Formula; Space group; Functional; Remark; Estimated band gap [eV]
Bi1 Br6 Cs1 Sn1; P312; ML-r²SCAN; -; 2.85
orthorhombic perovskite HoGaO3; -; ML-r²SCAN; 4f levels left out; 4.87
Cl8 Mn2 Pb1; I422; ML-r²SCAN+rVV10; -; 1.82
Sn2AuPtTe6; R3; ML-r²SCAN; -; 0.00
Si11 Ta5; C222; ML-r²SCAN; -; 0.00
Ge4 Re1 Ta1; I4/mmm; ML-r²SCAN; -; 0.00
Br1 Na1 O3; P4332; ML-r²SCAN+rVV10; -; 5.01
Bi14 S8 Te13; R-3; ML-r²SCAN+rVV10; -; 0.67
C16H20Cl2HgN8O6; P-1; ML-r²SCAN+rVV10; -; 2.66
Be1 Li2 S4 Si1; Pc; ML-r²SCAN+rVV10; -; 3.93
Au4 Cu1 La2 Pt1; Amm2; ML-r²SCAN; -; 0.00
Ga26 Ni1 Sr2 V3 W6; P3; ML-r²SCAN; -; 0.00
Gd8 Lu8 O16 Po1 S7; C2; ML-r²SCANh; -; 2.56
Al4 Ge1 P10; R3m; ML-r²SCAN; -; 0.09
C26H24CaN6O2S2; P-1; ML-r²SCAN+rVV10; -; 2.80
Au1 Ge1 Os1 Sc2 Zr1; Fm-3m; ML-r²SCAN; -; 0.00